Machine-learning estimates for possibly hypothetical materials (not first-principles results):

When TeNbGe in I4/mmm is calculated with ML-DFT-r2SCAN, the formation energy from the elements is -0.34 eV/atom.